Rough figures, taken from calculations and perturbed at random.

The hole barrier obtained with approximate r²SCAN+rVV10 with HSE06 band edges for monolayer ZrS2 on Pt3Sn(111) (remark: this method failed a lab check: a barrier's change between two contacts, against spectra) is about 2.00 eV.
Approximate r²SCAN+rVV10 with HSE06 band edges hole barrier for hexagonal LaGa₂ (101̄2)/tetragonal Cu₂ZnSiTe₄ (001) (remark: this method failed a lab check: a barrier's change between two metals on one substrate): 0.61 eV.
For a-HfO₂ covered by crystalline Ta₃NbC₄, interfacial oxygen 7 nm⁻² (remark: a learned potential made the glass; doubtful), we find the approximate r²SCAN with HSE06 band edges hole barrier to be 3.3 eV.
Evaluating the hole barrier for TaB on a H-terminated diamond (111) substrate (remark: this method failed its lab check) with approximate r²SCAN with HSE06 band edges gives 1.05 eV.
With approximate r²SCAN+rVV10 with HSE06 band edges, the hole barrier for hexagonal C (0001)/cubic RbH (100) (remark: this method failed a lab check: a barrier's change between two metals on one substrate) is -0.05 eV.
For the hole barrier for P63/mmc Ti3Al(0001) on P-3m1 Ag2BaS2(0001) (remark: this method failed a lab check: a barrier's change between two metals on one substrate), the approximate r²SCAN+rVV10 with HSE06 band edges value is 2.0 eV.
The approximate r²SCAN+rVV10 with HSE06 band edges prediction for the hole barrier of monoclinic HfTe₃ (001)/cubic BaZrO₃ (100) (remark: this method failed a lab check: a barrier's change between two metals on one substrate) is 1.1 eV.
Density functional theory with approximate r²SCAN with HSE06 band edges puts the hole barrier for Sb3Pb on amorphous SiO2 (remark: a learned potential made the glass; doubtful) at 5.31 eV.
For AuSb2 on SiGe(110) (remark: this method failed its lab check), we find the approximate r²SCAN with HSE06 band edges hole barrier to be about 0.2 eV.
The approximate r²SCAN with HSE06 band edges number for the hole barrier of Hf2Si on Si(110), with segregated Se (remark: this method failed its lab check) is 0.59 eV.
The hole barrier that approximate r²SCAN+rVV10 with HSE06 band edges assigns to Fm-3m Cu(111) on P-3m1 BaMg2P2(0001) (remark: this method failed a lab check: a barrier's change between two metals on one substrate) is 1.50 eV.
Checked the approximate r²SCAN with HSE06 band edges hole barrier for a-HfO₂ covered by CoTl (remark: a learned potential made the glass; doubtful) and got 4.1 eV.
We consider TiS on an α-Ga₂O₃ (0001) substrate (remark: this method failed its lab check), for which the approximate r²SCAN with HSE06 band edges hole barrier is 3.86 eV.
For YPt₃ on an AlSb (001) substrate (remark: this method failed its lab check), the approximate r²SCAN with HSE06 band edges hole barrier is 0.9 eV.
Applied to a-HfO₂ covered by Rh₃Nb (remark: a learned potential made the glass; doubtful), approximate r²SCAN with HSE06 band edges gives the hole barrier as about 3.22 eV.
For a system consisting of YB12 on AlN(000-1) (remark: this method failed its lab check), the approximate r²SCAN with HSE06 band edges hole barrier is 4.47 eV.
